Machine-learning estimates, not calculations

estimated r²SCAN+rVV10 gives Fm-3m HfC(100) on Fm-3m Ac(110) a W_sep of 1.58 J/m^2.

estimated r²SCAN+rVV10 gives Fm-3m ZrC(100) on Pnma BaBr2(100) (remark: this method failed a lab check: work of separation) a W_sep of 0.42 J/m^2.

estimated r²SCAN+rVV10 predicts that the YB12(111)/Pa(101) interface has a W_sep of 5.33 J/m^2.

estimated r²SCAN+rVV10 gives Pm-3m ZrRh3(110) on Pm-3n Mo3Ga(110) a W_sep of 5.61 J/m^2.

estimated r²SCAN+rVV10 gives a Cu3Au(111) coating on FeB-type HfSi(111) (remark: this method has passed no lab check, and failed one on pairs that react) a W_sep of 2.82 J/m^2.

estimated r²SCAN+rVV10 predicts that the Zr3AlN(001)/YB6(111) interface has a W_sep of 2.51 J/m^2.

estimated r²SCAN+rVV10 predicts that the As(0001)/KBr(110) interface (remark: this method failed a lab check: work of separation) has a W_sep of 0.24 J/m^2.

estimated r²SCAN+rVV10 predicts that the Ta2Ni(101)/Pt(111) interface has a W_sep of 5.87 J/m^2.

estimated r²SCAN+rVV10 gives the LaOCl(001)/cubic ZnS(110) interface a W_sep of 0.22 J/m^2.

estimated r²SCAN+rVV10 gives an Al3Sc(111) coating on A-type sesquioxide-type La2O3(0001) (remark: this method failed a lab check: a work of adhesion's change between two substrates) a W_sep of 1.17 J/m^2.

estimated r²SCAN+rVV10 predicts that the CuAlS2(110)/SnF3(100) interface has a W_sep of 0.87 J/m^2.

estimated r²SCAN+rVV10 gives the NbC(100)/GaF3(01-12) interface (remark: this method failed a lab check: work of separation) a W_sep of 0.87 J/m^2.